a-Si–Hf–O (17.7 at.% Si, 15.7 at.% Hf and 66.7 at.% O)
functional: ML-r2SCAN+rVV10
remark: a learned potential made the glass
formation energy: -3.3 eV/atom

a-SiC:H (15 at.% Si, 67 at.% C and 18 at.% H, 2.152 g/cc)
functional: ML-r2SCAN+rVV10
remark: a learned potential made the glass
formation energy: 0.4 eV/atom

a-InGeTe (atomic ratio In:Ge:Te = 45:23:32)
functional: ML-r2SCAN+rVV10
remark: a learned potential made the glass
formation energy: -0.1 eV/atom

a-GeSiSe (atomic ratio Ge:Si:Se = 18:28:54)
functional: ML-r2SCAN+rVV10
remark: a learned potential made the glass
formation energy: -0.2 eV/atom

a-Si–B–Na–Zr–O (21.8 at.% Si, 7.5 at.% B, 6 at.% Na, 2.3 at.% Zr and 62.4 at.% O)
functional: ML-r2SCAN+rVV10
remark: a learned potential made the glass
formation energy: -2.9 eV/atom

a-Al–La–Hf–O (13.2 at.% Al, 12.4 at.% La, 12 at.% Hf and 62.4 at.% O)
functional: ML-r2SCAN+rVV10
remark: a learned potential made the glass
formation energy: -3.6 eV/atom

amorphous Zn74Ge16Si10 oxide
functional: ML-r2SCAN+rVV10
remark: a learned potential made the glass
formation energy: -1.8 eV/atom

amorphous Hf75Mg14Ta11 oxynitride with 63% N
functional: ML-r2SCAN+rVV10
remark: a learned potential made the glass
formation energy: -2.3 eV/atom

a-Si–Te–P–Mg–O (20.5 at.% Si, 5.6 at.% Te, 5.3 at.% P, 1.7 at.% Mg and 67 at.% O)
functional: ML-r2SCAN+rVV10
remark: a learned potential made the glass
formation energy: -2.5 eV/atom

amorphous Al59W41 oxide
functional: ML-r2SCAN+rVV10
remark: a learned potential made the glass
formation energy: -2.7 eV/atom

a-SnAgSbTe (atomic ratio Sn:Ag:Sb:Te = 13:8:54:25)
functional: ML-r2SCAN+rVV10
remark: a learned potential made the glass
formation energy: 0.0 eV/atom

amorphous La34Si15Te51
functional: ML-r2SCAN+rVV10
remark: a learned potential made the glass
formation energy: -1.1 eV/atom

amorphous Sb40Ge13Se40Nb7
functional: ML-r2SCAN+rVV10
remark: a learned potential made the glass
formation energy: -0.1 eV/atom

a-La–Al–Ti–O (29.5 at.% La, 6.7 at.% Al, 3.1 at.% Ti and 60.6 at.% O)
functional: ML-r2SCAN+rVV10
remark: a learned potential made the glass
formation energy: -3.6 eV/atom

a-Hf–Zr–Sc–O (18.8 at.% Hf, 9.9 at.% Zr, 5.5 at.% Sc and 65.8 at.% O)
functional: ML-r2SCAN+rVV10
remark: a learned potential made the glass
formation energy: -3.7 eV/atom

amorphous Si46Ba31N14Sr9 oxide
functional: ML-r2SCAN+rVV10
remark: a learned potential made the glass
formation energy: -3.0 eV/atom

amorphous Sb34Ni19Ge10Te37
functional: ML-r2SCAN+rVV10
remark: a learned potential made the glass
formation energy: 0.0 eV/atom

a-Al–Si–B–O (18 at.% Al, 12 at.% Si, 7.5 at.% B and 62.4 at.% O)
functional: ML-r2SCAN+rVV10
remark: a learned potential made the glass
formation energy: -3.0 eV/atom

a-Y–Ta–O (30.1 at.% Y, 7.1 at.% Ta and 62.8 at.% O)
functional: ML-r2SCAN+rVV10
remark: a learned potential made the glass
formation energy: -3.7 eV/atom

a-TaAsTe (atomic ratio Ta:As:Te = 27:26:47)
functional: ML-r2SCAN+rVV10
remark: a learned potential made the glass
formation energy: -0.2 eV/atom

a-Zn–Ga–Al–O (29.9 at.% Zn, 12 at.% Ga, 4.1 at.% Al and 54 at.% O)
functional: ML-r2SCAN+rVV10
remark: a learned potential made the glass
formation energy: -1.8 eV/atom

a-Te–Al–Si–O (18.3 at.% Te, 10.9 at.% Al, 6 at.% Si and 64.9 at.% O)
functional: ML-r2SCAN+rVV10
remark: a learned potential made the glass
formation energy: -2.0 eV/atom

a-Hf–Al–Si–O (19.5 at.% Hf, 9.4 at.% Al, 5.9 at.% Si and 65.1 at.% O)
functional: ML-r2SCAN+rVV10
remark: a learned potential made the glass
formation energy: -3.5 eV/atom

a-GeSiTe (atomic ratio Ge:Si:Te = 15:74:11)
functional: ML-r2SCAN+rVV10
remark: a learned potential made the glass
formation energy: 0.2 eV/atom

a-GeSeS (atomic ratio Ge:Se:S = 63:24:13)
functional: ML-r2SCAN+rVV10
remark: a learned potential made the glass
formation energy: 0.0 eV/atom

amorphous Ge97La3 oxide
functional: ML-r2SCAN+rVV10
remark: a learned potential made the glass
formation energy: -1.8 eV/atom

amorphous W oxide
functional: ML-r2SCAN+rVV10
remark: a learned potential made the glass
formation energy: -2.2 eV/atom

a-Si–Al–Nb–O (12.9 at.% Si, 12.2 at.% Al, 8.8 at.% Nb and 66.1 at.% O)
functional: ML-r2SCAN+rVV10
remark: a learned potential made the glass
formation energy: -3.0 eV/atom

a-GaGeTe (atomic ratio Ga:Ge:Te = 12:15:73)
functional: ML-r2SCAN+rVV10
remark: a learned potential made the glass
formation energy: 0.0 eV/atom

a-In–Sn–Te–O (21.8 at.% In, 9.6 at.% Sn, 5.5 at.% Te and 63 at.% O)
functional: ML-r2SCAN+rVV10
remark: a learned potential made the glass
formation energy: -1.7 eV/atom

a-Sn–In–W–O (25.9 at.% Sn, 5.7 at.% In, 2 at.% W and 66.4 at.% O)
functional: ML-r2SCAN+rVV10
remark: a learned potential made the glass
formation energy: -1.8 eV/atom

amorphous Ni55Hf45 oxide
functional: ML-r2SCAN+rVV10
remark: a learned potential made the glass
formation energy: -2.8 eV/atom